Approximate values from a learned model for real and hypothetical materials (not calculations).

At the ML-r2SCAN meta-GGA level, InNbTc (P4/nmm, #129) shows an electron-phonon resistivity at 300 K of 29.4 μΩ·cm.
At the ML-r2SCAN+U+rVV10 level, TiO(SeO<sub>3</sub>)·H<sub>2</sub>O (P-1, #2) (remark: without LO-TO splitting) shows a highest phonon wavenumber at q = 0 (without LO–TO splitting) of 3721 cm⁻¹.
At the ML-r2SCAN+rVV10 level, amorphous Sb-As-Ge (18 at.% As and 11 at.% Ge, balance Sb) (remark: a learned potential made the glass) shows a mass density of 5.89 g/cm^3.
According to ML-r2SCAN+rVV10, Rb<sub>2</sub>SnTe<sub>3</sub> (C222<sub>1</sub>, #20) has a bulk modulus of 13.8 GPa.
According to ML-r2SCAN+U, the quadruple perovskite ErCu3Fe4O12 (310) surface (from the bulk band edges) (remark: 4f levels left out) has an IP of 6.57 eV.
According to ML-r2SCAN+rVV10, Ba<sub>6</sub>I<sub>3</sub>P<sub>2</sub>Rh (C2/m, #12) has a hole effective mass m<sub>p</sub>* of 7.0 m_0.
At the ML model of a dielectric-dependent hybrid + SOC level, La0.5Y0.5Al0.75Sc0.25O3/AgNbO3 on BiScO3(001) (remark: this method failed a lab check) shows a barrier height for holes going from La<sub>0.5</sub>Y<sub>0.5</sub>Al<sub>0.75</sub>Sc<sub>0.25</sub>O<sub>3</sub> to AgNbO<sub>3</sub> of -0.94 eV.
At the ML-r2SCAN+rVV10 with HSE06 band edges level, LaYO<sub>3</sub>(110) (Pnma) on a GaP(110) (F-43m) substrate, fit 2 shows a barrier height for holes going from LaYO<sub>3</sub> to GaP of -2.21 eV.
According to ML-HSE06 hybrid DFT, O<sub>5</sub>SiY<sub>2</sub> (Pnnm, #58) has an ion-clamped dielectric constant of 3.05.
According to ML-HSE06 hybrid DFT, the (100) surface of CdO (P21/c) (from the bulk band edges) has an IP of 6.08 eV.
According to ML-r2SCAN meta-GGA, Al at infinite dilution in Rh (I-43m, #217) has an enthalpy of solution from the pure element of -2.11 eV.
At the ML-r2SCAN with hybrid band edges level, amorphous Pr0.8Hf0.2O1.6 on Ge (remark: a learned potential made the glass; this method failed a lab check; 4f levels left out) shows a conduction band offset (Pr<sub>0.8</sub>Hf<sub>0.2</sub>O<sub>1.6</sub> minus Ge) of 2.69 eV.
According to ML-HSE06 hybrid DFT, Cu<sub>2</sub>Sc<sub>7</sub>Se<sub>2</sub> (Imm2, #44) has an estimated E<sub>g</sub> of 0.00 eV.
According to ML-r2SCAN meta-GGA, BaC2 (Cmmm) has a m<sub>e</sub>* of 0.52 m_0.
At the ML-r2SCAN with HSE06 band edges level, Mo3Ge on 3C-SiC(001) (remark: this method failed a lab check) shows a Schottky barrier to the conduction band of 0.53 eV.
According to ML-r2SCAN, with HSE06's ε∞, Ba<sub>4</sub>Fe<sub>3</sub>O<sub>12</sub>Rb<sub>2</sub>Ta (C2, #5) has a static dielectric constant ε<sub>0</sub> of 19.8.
According to ML-r2SCAN+rVV10, amorphous Sb67N33 oxynitride with 6% N (remark: a learned potential made the glass) has a mass density of 5.17 g/cm^3.
According to ML-r2SCAN meta-GGA, Ag<sub>9</sub>Cu<sub>2</sub>Ga (Pm, #6) has an unscreened plasma frequency of 7.22 eV.
According to ML-r2SCAN meta-GGA, non-crystalline 53.6MgO–25.4Al2O3–19.6Ta2O5–1.4TiO2 (mol%) (remark: a learned potential made the glass) has a formation energy of -3.00 eV per atom.
At the ML-r2SCANh level, K4NaNb5O15 (Pm) shows a static dielectric constant ε<sub>0</sub> of 73.
At the ML-r2SCAN+rVV10 level, At<sub>12</sub>MoY<sub>3</sub> (Cmc2<sub>1</sub>, #36) shows a formation enthalpy of -0.98 eV per atom.
At the ML-HSE06 hybrid DFT level, interstitial hydrogen in GeO<sub>6</sub>Te<sub>2</sub> (P2<sub>1</sub>/c, #14) (remark: further charges may be stable) shows a (1+/0) donor level above the valence band of 3.71 eV.
At the ML-r2SCAN+rVV10 level, a neutral missing bismuth atom in BiS<sub>6</sub>Sc<sub>3</sub> (R3, #146) (Bi-rich) shows an E<sub>form</sub> of 3.39 eV.
According to ML-r2SCAN meta-GGA, CuSc<sub>6</sub>Se<sub>8</sub>Tl<sub>3</sub> (C2/m, #12) (remark: without LO-TO splitting) has a highest phonon wavenumber at q = 0 (without LO–TO splitting) of 275 cm⁻¹.
At the ML-r2SCAN meta-GGA level, PdSiF6 (R-3) (at 300 K) shows a lattice thermal conductivity without isotope scattering of 8.4 W/m-K.
At the ML-r2SCAN meta-GGA level, ScHf11N12S6 (P31m) shows a formation enthalpy of -1.90 eV per atom.
At the ML-HSE06 + SOC level, Zn0.5625Mg0.4375S/Zn0.3125Cd0.6875S on Zn0.5625Mg0.4375S(001) (remark: this method failed a lab check) shows a barrier height for holes going from Zn<sub>0.5625</sub>Mg<sub>0.4375</sub>S to Zn<sub>0.3125</sub>Cd<sub>0.6875</sub>S of -0.48 eV.
According to ML-DFT (PBEsol), ScCrPd14 (P4/mmm) has an estimated E<sub>g</sub> of 0.00 eV.
At the ML-r2SCAN+rVV10 with HSE06 band edges level, 1L-MoSSe (Se side down) contacted by Mo(110) (remark: this method failed a lab check) shows a Schottky barrier to the conduction band of 0.88 eV.
According to ML-r2SCAN+U, Ba<sub>2</sub>HO<sub>9</sub>P<sub>3</sub> (P4/nmm, #129) (remark: without LO-TO splitting) has a highest phonon wavenumber at q = 0 (without LO–TO splitting) of 2209 cm⁻¹.
At the ML-r2SCAN with HSE06's shift level, amorphous lead tantalum titanium oxide (Pb<sub>0.35</sub>Ta<sub>0.32</sub>Ti<sub>0.33</sub>O<sub>1.81</sub>) (remark: a learned potential made the glass; this method failed a lab check) shows an estimated optical band gap (Tauc) of 3.88 eV.
According to ML-r2SCAN with HSE06's shift, amorphous strontium boron gallium oxide (Sr<sub>0.47</sub>B<sub>0.46</sub>Ga<sub>0.07</sub>O<sub>1.265</sub>) (remark: a learned potential made the glass; this method failed a lab check) has an estimated optical band gap (Tauc) of 5.62 eV.